Neural-network predictions for known or invented materials

Ru(0001) on TiB(101) (FeB structure) by ML-r2SCAN+rVV10 (remark: this method failed a lab check) -> work of separation 4.84 J/m²
Na$_2$PtMnSn$_2$ (space group P2$_1$/m), (10$\bar{1}$) surface plane by ML-RPBE -> adsorption energy of O by RPBE -0.11 eV
Ba$_2$SrZn$_3$F$_{12}$ (space group R$\bar{3}$m), at T = 300 K by ML-r²SCAN -> isotopically pure lattice thermal conductivity 1.20 W/(m K)
BaZrSeS$_2$ (space group Pnma), (101) surface plane by ML-r2SCAN+rVV10 -> ionization potential 5.40 eV
GaS$_2$ (space group P2$_1$/c) by ML-r2SCAN+rVV10 (remark: without LO-TO splitting) -> highest zone-center phonon frequency 476 cm⁻¹
In in Ag at 900 K by ML-r²SCAN -> free energy of segregation to grain boundaries -0.11 eV
CuPd(110)/Al$_2$O$_3$(11$\bar{2}$0) (corundum type) stack by ML-r2SCAN+rVV10 with HSE06 band edges -> electron barrier 3.63 eV
GeO$_{0.9}$N$_{0.73}$ glass by ML-r2SCAN+rVV10 (remark: a learned potential made the glass) -> formation energy -0.99 eV/atom
Sc7Ga7Ni12Ge3C7 (space group Cmmm) by ML-r2SCAN, quasi-harmonic to first order -> mean linear thermal expansion at 300 K by r2SCAN 10.2 10⁻⁶/K
SrGa$_2$ZnF$_8$ (space group P$\bar{1}$) by ML-HSE -> electronic permittivity 2.37
InTe (space group P21/c), (100) surface by ML-r2SCAN+rVV10 -> ionization potential 5.31 eV
TaO$_{0.17}$N$_{1.55}$ glass by ML-r2SCAN+rVV10 (remark: a learned potential made the glass) -> formation energy -1.49 eV/atom
Nb$_2$O$_5$–Al$_2$O$_3$–TiO$_2$ glass (69.8 mol% Nb$_2$O$_5$, 18.9 mol% Al$_2$O$_3$, 11.3 mol% TiO$_2$) by ML-r2SCAN+rVV10 (remark: a learned potential made the glass) -> Young's modulus 76 GPa
Y2ThSiON4 (space group Cmc21) by ML-HSE -> estimated band gap 2.97 eV
AlCs2FrH6 (space group #225) by ML-r²SCAN -> mean electron effective mass 0.40 electron masses
amorphous Si76Ta24 oxide by ML-r2SCAN with HSE06's shift (remark: a learned potential made the glass; this method failed a lab check) -> estimated Tauc gap 5.46 eV